Estimated by a model fitted to DFT

ML-estimated HSE06 gives Cd on Al's site next to Ga on Al's site in wurtzite AlN a reaction energy gain for Cd_Al(+1) + Ga_Al(0) → Cd_Al–Ga_Al(+1) of 0.04 eV.
ML-HSE06 gives substitutional magnesium on the aluminum sublattice paired with interstitial nickel in theta-Al2O3 a binding energy (Fermi level at the valence band's top) of 1.1 eV.
ML-HSE06 predicts that O on Si's site next to interstitial N in silicon has a binding energy (positive if they attract) (O_Si(+1) + N_i(0) → O_Si–N_i(+1)) of 2.46 eV.
ML-estimated HSE06 predicts that a Te atom occupying an O site paired with a Ti_Hf substitution in monoclinic HfO2 (P21/c) has a binding energy when E_F lies at mid-gap of 1.09 eV.
surrogate HSE06 gives a nearest-neighbor pair of a F_i interstitial and Se in place of one Si atom in 4H-SiC (P63mc) a binding energy in the neutral charge state of 3.08 eV.
ML-HSE06 predicts that substitutional Li on the Zr site and F at an interstitial site side by side in monoclinic ZrO2 has a binding energy (positive if they attract) (Fermi level at mid-gap) of -0.05 eV.
ML-estimated HSE06 predicts that C at a Si site paired with Y in place of one Si atom in alpha-quartz SiO2 has a charge-conserving binding energy for C_Si(0) + Y_Si(-1) → C_Si–Y_Si(-1) of 1.08 eV.
ML-predicted HSE06 predicts that the Zr_Zn-Na_i pair in InGaZnO4 (P2/m) (an ordered alloy) has a binding energy evaluated at mid-gap of -0.6 eV.
ML-estimated HSE06 predicts that interstitial Cu next to interstitial N in wurtzite GaN has a binding energy associated with Cu_i(+1) + N_i(-1) → Cu_i–N_i(0) of 1.64 eV.
ML-predicted HSE06 predicts that the Cd_Te-V_Cd pair in cubic CdTe has a binding energy of the complex formed via Cd_Te(+2) + v_Cd(0) → Cd_Te–v_Cd(+2) of 1.29 eV.
surrogate HSE06 predicts that a complex of Si at a Ti site and Zn at a Ti site in rutile TiO2 (P42/mnm) has a pair binding energy at total charge +1 of 0.46 eV.
ML-estimated HSE06 predicts that a rhenium atom occupying a gallium site next to interstitial hydrogen in beta-Ga2O3 (C2/m) has an energy lowering upon pairing, Re_Ga(+2) + H_i(+1) → Re_Ga–H_i(+3) of -0.7 eV.
estimated HSE06 predicts that Bi on Ge's site next to Te on Ge's site in diamond-cubic Ge has a binding energy in the neutral charge state of 0.33 eV.
ML-HSE06 predicts that Mg at a site normally held by B with substitutional C on the N site as its nearest neighbour in cubic BN has an energy lowering upon pairing, C_N(+1) + Mg_B(+1) + h⁺ → C_N–Mg_B(+3) of 1.68 eV.
ML-predicted HSE06 gives C in place of one Si atom paired with interstitial Mn in SiGe, ordered as zinc blende (the real alloy is random) an equilibrium binding energy at the valence band's top of 0.25 eV.